{"compound": "tetragonal SiTa2Rh3", "space_group": "P4/mmm", "method": "ML-r2SCAN", "transverse elastic wave velocity vt [km s⁻¹]": 2.8}
{"compound": "Ca2SrFe2O6", "space_group": "I4/mmm", "method": "ML-r²SCAN+U shifted to the HSE06 gap", "linear absorption coefficient (direct transitions, 589 nm) [per μm]": 0}
{"compound": "SrAl2AgGa", "space_group": "I4mm", "method": "ML-r2SCAN", "optical reflectivity R at 633 nm [%]": 55}
{"compound": "tetragonal Sr5OS4", "space_group": "I4", "method": "ML-r²SCAN+rVV10 and r²SCAN", "(k_t²)_max [%]": 1.7}
{"compound": "tetragonal LaVO4 (lanthanum vanadium oxide)", "space_group": "I41/amd", "method": "ML-r2SCAN", "Fröhlich α (holes)": 6}
{"compound": "orthorhombic Sr6H5Cl7", "space_group": "Amm2", "method": "ML-r²SCAN+rVV10 shifted to the HSE06 gap", "birefringence at 589 nm": 0.012}
{"compound": "ZrPbO4", "space_group": "I-4m2", "method": "ML-r2SCAN", "Fröhlich α (holes)": 4}
{"compound": "tetragonal YMnB2ClO5", "space_group": "I-42d", "method": "ML-r²SCAN shifted to the HSE06 gap", "birefringence at 589 nm": 0.03}
{"compound": "orthorhombic Ca2MgSb2 (calcium magnesium antimonide)", "space_group": "Cmc21", "method": "ML-r²SCAN+rVV10 and r²SCAN", "highest LO frequency of the IR-active modes [1/cm]": 291}
{"compound": "Ba6La3Ga2Fe5O21", "space_group": "Imm2", "method": "ML-r2SCAN", "hydrostatic pressure coefficient of the energy gap [meV/GPa]": -18}
{"compound": "tetragonal KTlMgF4 (potassium thallium magnesium fluoride)", "space_group": "I4mm", "method": "ML-r²SCAN shifted to the HSE06 gap", "Abbe number Vd": 31}
{"compound": "trigonal LaMgRh2Si2 (lanthanum magnesium rhodium silicide)", "space_group": "P-3m1", "method": "ML-r2SCAN", "bulk modulus under hydrostatic loading [GPa]": 116}